Estimates, from a fitted model

# ML-estimated stiffness coefficient C12 [GPa]; ML-estimated formation enthalpy [eV/atom]; ML-estimated maximum zone-centre phonon frequency [cm⁻¹]; ML-estimated atomic volume [Å³/atom]
Re3P7 100 -0.47 532 14.59
La2SF4 70 -4.02 439 16.23
YNi2Al 80 -0.54 313 16.39
TiCr2O8 40 -2.03 993 13.87
CdAlSb 39 -0.11 247 25.2
Ti15Fe3Sb7 80 -0.54 316 18.06
hexagonal HfNb2 (P6/mmm, No. 191) 110 -0.03 218 19.54
Be2TiS4 43 -1.28 574 16.50
Sn(MoO4)2 51 -1.90 997 15.31
CsLu6C3BrCl6 32 -1.81 641 22.7
Te1.19Pt0.81 64 -0.30 178 23.5
HoRh2B2C 170 -0.62 1162 12.09
CuZrF6 5.3 -3.19 676 14.51
CBr2 5.4 0.12 984 27.3
NiVRh 190 -0.26 271 12.58
Ge(WS4)2 13 -0.42 537 25.4
GdV16Fe2 110 -0.05 345 14.41
GdCo0.04Ni2.96 90 -0.33 269 14.70
K2CoBr6 12 -1.20 251 29.6
Rb2PtBr6 10 -1.19 238 31.6
NiAu4 150 0.03 182 15.68
LuO2B2Ge 90 -1.91 1116 12.27
OsCoNi (Fm-3m) 210 0.07 256 12.02
Sc2In8Co 46 -0.34 218 21.6